Estimates for ideal, clean interfaces

* Pbcn FeAl3Si2(001) on F-43m InP(110): estimated r2SCAN+rVV10 (remark: this method failed a lab check: work of separation) work of separation (WoS) 1.8 J/m^2
* cubic TmAu (110)/monoclinic Nb2Se3 (10-1) interface: estimated r2SCAN+rVV10 work of separation (WoS) 1.8 J/m^2
* I4/mcm CuAl2(110) on P4/mmm K2PtCl4(100): estimated r2SCAN+rVV10 (remark: this method failed a lab check: work of separation) work of separation (WoS) 0.4 J/m^2
* Pm-3m YPd3(111) on P-62m Pd2Si(11-21): estimated r2SCAN+rVV10 work of separation (WoS) 3.2 J/m^2
* rhombohedral NaHoS2 (0001)/TiO2 (101) [I4_1/amd] interface: estimated r2SCAN+rVV10 work of separation (WoS) 0.5 J/m^2
* trigonal Ta2N (11-2-1)/hexagonal Ti (10-10) interface: estimated r2SCAN+rVV10 work of separation (WoS) 4.8 J/m^2
* P63/mmc C(0001) on P63/mmc Re(10-10): estimated r2SCAN+rVV10 work of separation (WoS) 0.8 J/m^2